Machine-learning estimates, not calculations

Calculations on R-3m Bi2Te2Se(0001) on I4/mmm OsAl2(001) with estimated r2SCAN+rVV10 yield a W_sep of 0.8 J/m^2.

With estimated r2SCAN+rVV10, we obtain for a film of cubic ytterbium(100) on cubic gallium phosphide (100) (remark: this method failed a lab check: work of separation) a W_sep of 3 J/m^2.